These calculated values have been blurred a little, so none is exact.

The conduction band offset Ec(Zn0.8125Cd0.1875S0.5625Te0.4375) − Ec(MgS) obtained with approximate HSE06 + SOC for MgS/Zn0.8125Cd0.1875S0.5625Te0.4375 on GaAs(001) is about -0.6 eV.
What does approximate r2SCAN (VASP, relaxed) give for the segregation energy relative to the bulk of Si-site Se at the junction of amorphous Ti0.50(Si,Ge)0.50 with Si0.5Ge0.5 (wide sample no. 4, plane 3, site no. 1, local environment: 2 Ge, 2 Si)? about -0.8 eV.
The approximate r2SCAN+rVV10 with HSE06 band edges result for the conduction band offset Ec(MoO3) − Ec(PtO2) of MoO3 on PtO2 is about -1.18 eV.
Based on approximate HSE06, the interface segregation energy with respect to a bulk-like site in Al0.25Ga0.75As for In substituting for Al or Ga at the Al0.25Ga0.75As/GaAs(001) interface (1.56×10¹⁴ per cm²) is estimated at about 0.0 eV.
Turning to P in place of Sb at the interface of InAs on GaSb(001) (1.33×10¹⁴ per cm²), the approximate r2SCAN interface segregation energy with respect to a bulk-like site in GaSb amounts to 0.0 eV.
The migration barrier in the (0 0 1) plane obtained with approximate HSE06 for diffusion of interstitial Ru in AlN (singly positive, unpaired electrons: 1) (remark: r2SCAN's barrier changed by +0.38 eV from the smaller supercell to the larger, so it may not be converged in the cell's size; The lowest form's or the saddle's largest moves, in the smaller cell and then in HSE06, add up to over 0.8 Å, so HSE06's value is less sure) is about 1.51 eV.
[approximate r2SCAN+rVV10 with HSE06 band edges] The conduction band offset Ec(TiNBr) − Ec(arsenene) for TiNBr on arsenene (remark: unreliable, as it has next to no gap) is about -1.65 eV.
Approximate r2SCAN+rVV10 with HSE06 band edges | P63/mmc WS2(0001) on P-6c2 BaTiSi3O9(0001) | valence band offset Ev(WS2) − Ev(BaTiSi3O9) | about 2.15 eV
For the metastable (-1/-2) level relative to the valence band maximum for the Y-La pair (Y_{Zr}–La_{Hf}) in ordered Hf0.5Zr0.5O2 (Pc, an ordered alloy), the approximate r2SCAN value is about 0.24 eV.
The approximate HSE06 result for the Eb for neutral defects (energy cost of separating the pair) of Sc on Ga's site next to interstitial F in wurtzite GaN (P63mc) (remark: Sc_Ga–F_i can rearrange into a lower defect; F_i can rearrange into a lower defect) is about 1.10 eV.
Note that the approximate HSE06 Eb for neutral defects (energy cost of separating the pair) for the Nb-Al pair (Nb_{Ti}–Al_{Ti}) in tetragonal SrTiO3 (remark: sensitive to the host's soft mode; the perfect host can distort, which the reference lacks) is about 3.17 eV.
Turning to the Mg0.5625Zn0.4375Se–ZnSe heterointerface grown on ZnSe(001), the approximate HSE06 + SOC valence band offset Ev(Zn0.4375Mg0.5625Se) − Ev(ZnSe) amounts to about -0.19 eV.
Modelling the Zn-Be pair (Zn_{Ga}–Be_{Ga}) in monoclinic Ga2O3 with approximate PBE0, one finds that the Eb for (Be_{Ga}–Zn_{Ga})[-2] from Be_{Ga}[-1] + Zn_{Ga}[-1] (energy cost of separating the pair) is -0.23 eV.
When rhombohedral IrF3 (01-12) deposited on cubic BeSe (110) is treated with approximate r2SCAN+rVV10, the work per unit area to separate the interface into two free surfaces is 1.70 J/m2.
The segregation energy from bulk Ge that approximate r2SCAN assigns to F_i at the Si0.5Ge0.5/Ge(001) heterointerface (0.78×10¹⁴ per cm²) (remark: the alloy is an ordered stand-in) is -0.31 eV.
